Predictions of a model fitted to DFT (not calculations)

[ML-r2SCAN+rVV10] C14H15IrO (P-1): mean electron effective mass = 6 electron masses
[ML-r2SCAN+rVV10] monoclinic InH5 (#10): mean electron effective mass = 0.4 electron masses